## tetragonal Cu2InAlSe4 (I-42m, no. 121)
ML-HSE results
electronic polarisability: 30 Å³ per formula unit

## monoclinic BaIr3PdRh (C2/c, no. 15)
ML-r²SCAN results
rms Fermi velocity: 2.9 ×10⁵ m/s

## BaYAgTeS2 (Cmcm)
ML-r²SCAN+rVV10 results
hole mass (along c): 1.1 m_e

## rhombohedral Sb3Te (R-3m, no. 166)
ML-r²SCAN results
vibrational free energy (50 K): 15 meV/atom